{"formula": "K2Cd2InF7", "sg": "I4/mmm", "xc": "ML-r2SCAN+rVV10", "effective hole mass [m_0]": 1.85}
{"formula": "P63/mmc BN(0001) on Fm-3m CaSe(100)", "xc": "ML-r2SCAN+rVV10", "remark": "this method failed a lab check", "work of separation [J/m²]": 0.31}
{"formula": "R3̄m RbLaO₂ (101̄4)/P2₁/m Bi₂In₄S₉ (101)", "xc": "ML-r2SCAN+rVV10 with HSE06 band edges", "valence band offset ΔEv (positive if lower in Bi₂In₄S₉) [eV]": -0.28}
{"formula": "Co on Ga2AsSb(001)", "xc": "ML-r2SCAN meta-GGA", "interface energy [J/m²]": 1.72}
{"formula": "SrSn0.25Ti0.75O3/SrHfO3 on SrTiO3(001)", "xc": "an ML model of a dielectric-dependent hybrid with spin–orbit coupling", "remark": "this method failed a lab check", "valence band offset ΔEv (positive if lower in SrHfO₃) [eV]": 0.45}
{"formula": "Hf4Sc3Ti", "sg": "Pm-3m", "case": "(110) surface", "xc": "ML-r2SCAN meta-GGA", "E_surf [J/m²]": 1.59}
{"formula": "Fd3̄m NdPt₂ (111)/P4₂/mnm GeO₂ (110)", "xc": "ML-r2SCAN+rVV10 with HSE06 band edges", "remark": "this method failed a lab check; 4f levels left out", "n-type SBH [eV]": 0.22}
{"formula": "Ge/In0.5Al0.3125Ga0.1875P on Ge(110)", "xc": "ML-HSE06 with spin–orbit coupling", "remark": "this method failed a lab check", "conduction band offset ΔEc (positive if lower in Ge) [eV]": 0.26}
{"formula": "Pm3̄m NbIr₃ (100)/P4/nmm LaCuOSe (101)", "xc": "ML-r2SCAN+rVV10 with HSE06 band edges", "remark": "this method failed a lab check", "n-type SBH [eV]": 1.48}
{"formula": "melt-quenched amorphous Si₂₁.₆La₁₁.₁Ta₂.₁O₆₅.₂", "xc": "an ML model of a learned potential", "mass per unit volume [g/cm^3]": 3.98}
{"formula": "amorphous Mg51As26Ti14Y9 oxide", "xc": "ML-r2SCAN meta-GGA", "remark": "a learned potential made the glass", "formation energy per atom [eV atom⁻¹]": -2.78}
{"formula": "P-6m2 MoP(0001) on Fm-3m VN(100)", "xc": "ML-r2SCAN+rVV10", "remark": "this method failed a lab check", "work of separation [J/m²]": 3.57}
{"formula": "In0.0625Al0.875Ga0.0625N/Al0.875Ga0.125N on Al0.375Ga0.625N(0001)", "xc": "ML-HSE06 with spin–orbit coupling", "remark": "this method failed a lab check", "conduction band offset ΔEc (positive if lower in In₀.₀₆₂₅Al₀.₈₇₅Ga₀.₀₆₂₅N) [eV]": 0.27}
{"formula": "CeLiCsSe₃", "sg": "P2₁/m", "xc": "ML-r2SCAN+rVV10", "formation energy [eV atom⁻¹]": -1.70}
{"formula": "PbZr0.5Hf0.5O3/SrHf0.25Sn0.75O3 on La0.5Y0.5Ga0.25Sc0.75O3(001)", "xc": "an ML model of a dielectric-dependent hybrid with spin–orbit coupling", "remark": "this method failed a lab check", "valence band offset ΔEv (positive if lower in SrHf₀.₂₅Sn₀.₇₅O₃) [eV]": 1.47}
{"formula": "Sr₅As₂SSe", "sg": "Cmc2₁", "xc": "ML-r2SCAN+rVV10", "modulus of rigidity [GPa]": 21.5}
{"formula": "Ca₅Co", "sg": "C2", "xc": "ML-r2SCAN meta-GGA", "K0 [GPa]": 19.5}
{"formula": "titanium diboride (TiB₂)", "sg": "P6₃/mmc", "case": "(101̄1) slab", "xc": "ML-r2SCAN meta-GGA", "vacuum work function [eV]": 4.35}
{"formula": "Sr2MgGa2SnRh2", "sg": "Fm-3m", "xc": "ML-r2SCAN meta-GGA", "plasma energy ħω_p [eV]": 4.07}
{"formula": "Si2TeS3", "sg": "Cm", "xc": "ML-HSE06 hybrid DFT", "high-frequency relative permittivity": 4.34}
{"formula": "C₁₆H₁₂K₂O₆", "sg": "P2₁/c", "case": "Cl substituting for O", "xc": "ML-r2SCAN+rVV10 with HSE06 band edges", "remark": "further charges may be stable", "trap level Et − Ev (0/+) [eV]": 2.62}
{"formula": "Ca (111) on top of ReB₂ (112̄0) (rhenium diboride type)", "xc": "ML-r2SCAN+rVV10", "remark": "this method failed a lab check", "work of separation [J/m²]": 3.03}
{"formula": "InSnF5", "sg": "Immm", "xc": "ML-HSE06 hybrid DFT", "predicted band gap [eV]": 3.66}
{"formula": "MnYRb₂NO₂", "sg": "P1̄", "xc": "ML-HSE06 hybrid DFT", "high-frequency relative permittivity": 3.85}